Properties predicted by machine learning for possibly hypothetical materials:

Formula & Symmetry & Theory & Remark & Result \\
\hline
Ga2AsP(001) contacted by Pd3B & - & ML-DFT-r2SCAN & - & interface energy 0.45 J/m² \\
AuLiS (012) surface & Fddd, #70 & ML-DFT-r2SCAN & - & surface energy 0.44 J/m² \\
amorphous Sb21Si26Se48Te5 & - & ML-r2SCAN+rVV10 & a learned potential made the glass & Young's modulus 18.1 GPa \\
Ga3Ni2Ca3 & I-43m, #217 & ML-DFT-r2SCAN & - & shear modulus 32.2 GPa \\